Predictions of a model fitted to DFT:

formula	symmetry	method	result
orthorhombic MgNiCu	No. 74	ML-r²SCAN	elastic constant C66 47 GPa
rhombohedral SnMo6Te8	No. 148	ML-r²SCAN	min. plasma freq. 1.1 eV